1. MgBeO2 [I-42d]: ML-r²SCAN phonon contribution to the Helmholtz free energy (T = 100 K) 93.0 meV atom⁻¹
2. Mn2PtSe6 [C2/m]: ML-r2SCAN+rVV10 phonon contribution to the Helmholtz free energy (T = 100 K) 26.4 meV atom⁻¹
3. Nd2HfMn3Sn2O15 [Cmmm]: ML-r2SCAN+U phonon contribution to the Helmholtz free energy (T = 100 K) 68.0 meV atom⁻¹
4. NpSc6O12 [R-3]: ML-r²SCAN phonon contribution to the Helmholtz free energy (T = 100 K) 66.4 meV atom⁻¹